Rough figures, taken from calculations and perturbed at random

Q: What does approximate HSE06 give for F substituting for O next to Si replacing a Hf atom in HfO2 [Pca21]?
A: The binding energy for E_F pinned at mid-gap is 0.76 eV.

Task: estimate the approximate HSE06 result for the nearest-neighbour configuration of Si substituting for C and the C monovacancy in 4H-SiC [P63mc] (remark: Si_C–v_C can rearrange into a lower defect).
Answer: fixed-charge binding energy (q = +2) 0.43 eV

Q: What does approximate HSE06 give for the Sr_Hf-Y_Zr complex in HfZrO4 [Pc] (an ordered alloy) (remark: the host may rearrange around Sr_Hf–Y_Zr(0))?
A: The binding energy in the neutral charge state is 0.67 eV.

Q: What does approximate HSE06 give for C on Al's site next to Zn on Al's site in alpha-Al2O3?
A: The fixed-charge binding energy for C_Al(+2) + Zn_Al(+1) → C_Al–Zn_Al(+3) is 0.46 eV.

Task: estimate the approximate HSE06 result for an arsenic atom occupying a silicon site next to nitrogen substituting for oxygen in α-quartz SiO2 (remark: the host may rearrange around As_Si–N_O(-2)).
Answer: binding energy at E_F = the conduction band's bottom -0.73 eV

Q: What does approximate HSE06 give for the S_N-S_N complex in wurtzite GaN [P63mc]?
A: The binding energy with the Fermi level at mid-gap is -0.38 eV.